Predictions of a model fitted to DFT for real and hypothetical materials (not first-principles results):

formula & symmetry & system & functional & remark & result \\
\hline
CdZr/a-ZrO2 gate stack & - & - & ML-r²SCAN & a learned potential made the glass; this method failed a lab check & effective work function of the metal on the dielectric 3.70 eV \\
Ca8P5Br & P2_1/m & - & ML-r²SCAN+rVV10 & - & effective mass of electrons 0.86 m_e \\
Mg2Sn2SbP3 & C2 & substitutional copper on the magnesium site & an ML model of the study of a defect (r²SCAN+rVV10, against HSE06's band edges) & further charges may be stable & formation energy of the defect with the Fermi level at mid-gap, under growth conditions that favour it 1.02 eV \\
Zr6Sc3Sn4H2Pt2 & P3m1 & - & ML-r²SCAN+rVV10 & - & ΔEf -0.86 eV atom⁻¹ \\